Within an ML model of a learned potential, amorphous magnesium silicon oxynitride (Mg0.58Si0.42O0.998N0.281) is found to have a ρ_mass of 2.80 g cm⁻³.

amorphous Ti0.45Si0.33Al0.22O1.89 was studied in an ML model of a learned potential, where its ρ_mass equals 3.10 g cm⁻³.

amorphous Te0.53Se0.31Si0.1As0.06 was studied in an ML model of a learned potential, where its ρ_mass equals 4.79 g cm⁻³.

Within an ML model of a learned potential, amorphous Y41Ge36Mg23 oxide is found to have a ρ_mass of 4.35 g cm⁻³.

amorphous Ge0.35Ga0.31Sb0.24Se0.1 was studied in an ML model of a learned potential, where its ρ_mass equals 5.11 g cm⁻³.

amorphous Ge10Si22Se68 was studied in an ML model of a learned potential, where its ρ_mass equals 3.28 g cm⁻³.

amorphous Se56Ta27Al17 oxide was studied in an ML model of a learned potential, where its ρ_mass equals 4.43 g cm⁻³.

amorphous Ge19Si14S67 was studied in an ML model of a learned potential, where its ρ_mass equals 2.02 g cm⁻³.